# Surrogate-model predictions for known or invented materials

With ML-DFT (r2SCAN), we obtain for caesium lead triiodide (CsPbI3) in Pnma, No. 62 (remark: without LO-TO splitting) a top optical phonon of 125 cm⁻¹.
With ML-r²SCAN with hybrid band edges, we obtain for the In2O3/1L-WSe2 insulator-semiconductor interface (remark: a learned potential made the glass; this method failed a lab check) an electron barrier of -1.7 eV.
Calculations on a neutral C-site vacancy (V_C) in C9H4N2O4Pb in P21/c, No. 14 (under carbon-rich conditions) with ML-DFT (r2SCAN) yield a defect formation energy of 0.7 eV.
With ML-r²SCAN with HSE06 band edges, we obtain for interstitial Mg in Rb2MgH4 in Pnma (remark: further charges may be stable) a transition level above valence band (0/-1) of 4.5 eV.
With ML-DFT (r2SCAN), we obtain for Li2CeAs2 in P-3m1, No. 164 a mean electron mass of 25 electron masses.
Calculations on MgHg2CdS4 in I-42m, No. 121 with ML-r²SCAN+rVV10 yield a bulk modulus of 62 GPa.
Calculations on Ag2PO4 in P21/m, No. 11 with ML-hybrid DFT (HSE06) yield a predicted band gap of 0.1 eV.
Calculations on the PtSn4/Si (001) metal-semiconductor junction, with Ti segregation with ML-DFT (r2SCAN) yield an interface energy of 0.6 J/m².
Calculations on NbSnS3 in P63mc, No. 186 with ML-r²SCAN+rVV10, from the Fermi surface yield a mean plasma frequency of 2.6 eV.
Calculations on amorphous silver-indium-arsenic alloy (55 at.% Ag, 25 at.% In and 20 at.% As) with ML-r²SCAN+rVV10 (remark: a learned potential made the glass) yield a density of 8.1 g/cm³.
With ML-r²SCAN+rVV10, we obtain for Na8SbAsP2I4 in P-4, No. 81 an energy of formation of -1.0 eV per atom.
With ML-DFT (r2SCAN), we obtain for a largely disordered Au3Al gate on ZrO2 (remark: a learned potential made the glass; this method failed a lab check) an effective work function of 4.2 eV.
With ML-DFT (r2SCAN), we obtain for a neutral Sc-site vacancy (V_Sc) in Sc2(SeO4)3 in R-3c, No. 167 (under scandium-rich conditions) a defect formation energy of 15.5 eV.
Calculations on Hf and Ge on each other's sites in Hf3GeO8 in I-42m, No. 121 (charge: 0) with ML-DFT (r2SCAN) yield an energy to exchange two nearby atoms of 1.0 eV.
With ML-DFT-PBEsol, we obtain for Ca2Si2As2Ir3Rh in P21/m, No. 11 a predicted band gap of 0.0 eV.
Calculations on the (010) facet of BaY2Ga3Au9S12 in P-1, No. 2 with ML-DFT (r2SCAN) yield an ionization potential of 5.6 eV.